Estimates, from a fitted model

# ML-estimated mean atomic volume [Å³]; ML-estimated Debye temperature [K]; ML-estimated incompressibility [gigapascals]; ML-estimated isotropic shear modulus [GPa]
Bi7Cu3ClO13 = 15.81, 241, 57, 26
Cd3MgNa4Sb4 = 27.2, 198, 30, 15
MgRbP3O9 = 13.77, 490, 60, 38
Sr2ZnIr2O7 = 12.66, 336, 160, 48
RbNb3O8 = 15.23, 375, 80, 43
BaRbH4Cl3S2 = 22.1, 173, 15, 6.7
LaTm = 33.2, 160, 37, 20
GaAsPd = 17.10, 247, 110, 35
InSeBr = 30.2, 147, 20, 10
SbO12BrH10 = 10.32, 291, 19, 10
monoclinic CsAsOF4 [P21/c, No. 14] = 17.74, 187, 17, 9
VSeS = 18.61, 258, 48, 23
Pr4Yb6Ba9Se7O17 = 20.7, 272, 76, 39
Sn3Gd5 = 28.9, 219, 57, 36
Fe5La10Br4 = 28.3, 181, 41, 18
BC18Br10F5 = 18.51, 153, 9, 4.0
Cd3Se2Cl2 = 25.9, 172, 36, 13
Tl3Pr8 = 30.7, 152, 43, 20
ErOBr = 20.0, 230, 45, 27
SmAs12Rh4 = 18.29, 338, 130, 69
Mn6Ni25S27 [Pm-3m] = 15.09, 363, 100, 46
Fe4Te2Hg11O11 = 18.29, 180, 65, 20
K2PH5O6 = 11.52, 346, 27, 13
Ba2TlBr2O = 30.6, 144, 30, 14
tetragonal SrH2C2Te4 [P43212, No. 96] = 24.5, 160, 18, 9
VAgBeO4 = 11.99, 385, 90, 32
orthorhombic Sr3BP3O12 [Ibca, No. 73] = 12.98, 481, 80, 43
HoPrAs2O6 = 14.27, 344, 100, 41
H9C3SeICl2 = 14.27, 171, 9, 4.0
In6Sn3Cs2Te14 = 37.4, 139, 17, 11
Y3Li3B4O12 = 10.71, 539, 90, 49
Re0.9W0.1STe = 21.8, 226, 67, 38